Estimates, from a fitted model

# ML-estimated Poisson's ratio; ML-estimated formation energy [eV/atom]
Tb0.99Tm0.01ZnAgP2: 0.27 -0.80
Nd2BaAl0.6Fe1.4O7: 0.29 -3.05
ZrGe: 0.25 -0.92
Si4N: 0.22 -0.16
Ti0.05Cu0.95C0.98: 0.31 0.43
Na2SnN4O8: 0.29 -0.76
TiCo0.728C0.182: 0.29 -0.49
Gd2TmAsO7: 0.30 -3.25
Ru0.04Ir0.96: 0.26 0.03
Br2O3: 0.26 -0.04
SeS3: 0.28 0.00
GeB2P5: 0.18 -0.27
LiAlCu2: 0.29 -0.19
Rb3Ta3H5N [Pbca]: 0.28 -0.36
Nd2Ti1.8O0.2S7 [Fd-3m, No. 227]: 0.29 -1.90
NbLiV: 0.32 0.09
Co3IBr7: 0.27 -0.58
Ta3Ti2N3O2: 0.26 -1.89
Ni2Mg3Ge: 0.27 -0.33